compound & space group & theory & remark & top optical phonon [cm-1] \\
\hline
Rh$_3$Ba$_8$O & R-3m, #166 & ML-r2SCAN+U & without LO-TO splitting & 203 \\
Sm$_2$S$_3$ & Pnma, #62 & ML-r²SCAN & without LO-TO splitting & 331 \\
Cu$_5$DyCa$_2$S$_6$ & C2/m, #12 & ML-r²SCAN & without LO-TO splitting & 359 \\
Np$_2$LaK$_4$PoO$_{12}$ & C2/m, #12 & ML-r2SCAN+U & without LO-TO splitting & 756 \\
PdTeIn$_2$ & P-1, #2 & ML-r2SCAN+rVV10 & without LO-TO splitting & 173 \\
GaLaN$_2$ & C2/c, #15 & ML-HSE06 & without LO-TO splitting & 728 \\
SrMg14VO16 & Pmmm & ML-r2SCAN+U & without LO-TO splitting & 690 \\
MgRh2S4 & Fd-3m & ML-r²SCAN & without LO-TO splitting & 388 \\
BiNbO4 & C2221 & ML-r²SCAN & without LO-TO splitting & 875 \\
GaLa$_2$F$_9$ & P-3m1, #164 & ML-r²SCAN & without LO-TO splitting & 569 \\
Sr2Zn2O(InO3)2 & R-3m & ML-r2SCAN+rVV10 & without LO-TO splitting & 686 \\
GaNdRaO$_4$ & P2$_1$2$_1$2$_1$, #19 & ML-r²SCAN & without LO-TO splitting & 703 \\